Machine-learning estimates, not calculations

MgCl2 (0001) deposited on Li2CeP2 (0001) / estimated r²SCAN+rVV10 / work of separation 0.22 J/m²